A fitted model's guesses for materials that may not exist (not simulated directly)

## MnLuKS₃ (space group #63)
ML-HSE06+D3 results
estimated Eg: 3.1 eV

## KNaP₃ (space group #69)
ML-HSE06 hybrid DFT results
estimated Eg: 1.0 eV

## ordered Mg₀.₅Hg₀.₁₂₅Cd₀.₂₅Zn₀.₁₂₅Sb₂ (space group #23)
ML-HSE06 hybrid DFT results
estimated Eg: 1.0 eV

## BeKCsBr₄ (space group #11)
ML-HSE06 hybrid DFT results
estimated Eg: 5.8 eV

## HgSr₆As₈Br₄O₂₅ (space group #2)
ML-HSE06 hybrid DFT results
estimated Eg: 3.4 eV

## Li5Fe4SiO4(PO4)3 (space group P1)
ML-HSE06 hybrid DFT results
estimated Eg: 3.6 eV

## CaIn2O4 (space group Pnma)
ML-HSE06 hybrid DFT results
estimated Eg: 3.6 eV

## BeSiAsP (space group #9)
ML-G0W0 with spin-orbit coupling results
estimated Eg: 1.9 eV

## IrReGeSi₂ (space group #60)
ML-HSE06 hybrid DFT results
estimated Eg: 1.1 eV

## ZnMgBaN₂ (space group #156)
ML-HSE06 hybrid DFT results
estimated Eg: 1.7 eV

## Ti3Ru4Sb2 (space group P-4m2)
ML-HSE06 hybrid DFT results
estimated Eg: 0.3 eV

## CeIn3Ga7GeI9Br2 (space group P-1)
ML-HSE06 hybrid DFT results
estimated Eg: 1.6 eV

## Sc₆SiTe₅ (space group #12)
ML-HSE06 hybrid DFT results
estimated Eg: 0.0 eV

## MgZnSiO4 (space group P-1)
ML-HSE06 hybrid DFT results
estimated Eg: 5.3 eV

## ordered Ba₀.₅Sr₁.₅Sc₃Ge₂Te₂Au (space group #12)
ML-HSE06 hybrid DFT results
estimated Eg: 0.0 eV

## PrLaF₆ (space group #87)
ML-GW (G0W0 from r2SCAN) results
remark: 4f levels left out
estimated Eg: 11.3 eV

## Zr₃Sr₄O₁₀ (space group #139)
ML-HSE06 hybrid DFT results
estimated Eg: 4.9 eV

## BiBa₆As₂P (space group #14)
ML-evGW0 results
estimated Eg: 1.5 eV

## Lu₂CaTe₂S₂ (space group #10)
ML-DD-RSH-CAM with spin-orbit coupling results
estimated Eg: 1.8 eV

## Mo₂Nb₂O₁₁ (space group #18)
ML-GW (G0W0 from r2SCAN) results
estimated Eg: 3.5 eV

## YLa₃S₆ (space group #148)
ML-HSE06 hybrid DFT results
estimated Eg: 3.8 eV

## Y₈SbFe₄Sc₃O₂₄ (space group #9)
ML-HSE06 hybrid DFT results
estimated Eg: 2.5 eV

## pyrochlore Ir₂Y₂O₇
ML-HSE06 hybrid DFT results
estimated Eg: 0.2 eV

## VInFeSe₃ (space group #11)
ML-HSE06 hybrid DFT results
estimated Eg: 0.8 eV